{"compound": "Sr2Ca3Si2N6", "space_group": "C2/m", "system": "at T = 300 K", "method": "ML-DFT (r2SCAN)", "isotopically pure lattice thermal conductivity [W/(m K)]": 2.78}
{"compound": "Zn4Sn5Bi6Te", "space_group": "F-43m", "method": "ML-HSEsol", "predicted band gap [eV]": 0.00}
{"compound": "I4/m Nb5Te4(110) on F-43m LuNiSb(110)", "method": "ML-r²SCAN+rVV10", "remark": "this method failed a lab check", "work of separation [J/m²]": 1.20}
{"compound": "Zn0.375Mg0.625S0.5625Te0.4375/In0.4375Al0.3125Ga0.25As heterojunction, coherently strained to (001)-oriented InP", "method": "ML-HSE06 with spin–orbit coupling", "remark": "this method failed a lab check", "electron barrier from the first layer into the second [eV]": -0.74}
{"compound": "Sc3Sb2Se", "space_group": "Immm", "system": "(001) slab", "method": "ML-DFT (PBEsol)", "surface energy [J/m²]": 0.64}
{"compound": "Ca3Al14Ni3Pd2", "space_group": "Pnma", "method": "ML-DFT (PBEsol)", "resistivity at 300 K [μΩ cm]": 21.0}
{"compound": "Al0.25Ga0.75As0.6875P0.3125/AlAs0.625Sb0.375 heterojunction, coherently strained to (001)-oriented GaAs", "method": "ML-HSE06 with spin–orbit coupling", "remark": "this method failed a lab check", "hole barrier from the first layer into the second [eV]": -0.37}
{"compound": "TlTi6O4N4", "space_group": "P4/mmm", "method": "ML-DFT (r2SCAN)", "formation energy [eV per atom]": -2.29}